Machine-learning estimates, not calculations

At the estimated DFT-HSE06 level, Cd on Hf's site next to interstitial H in monoclinic HfO2 [P21/c] shows an E$_b$ (energy released on pairing) for (Cd$_{\mathrm{Hf}}$-H$_{\mathrm{i}}$)$^{+}$ from Cd$_{\mathrm{Hf}}^{0}$ + H$_{\mathrm{i}}^{+}$ of 0.46 eV.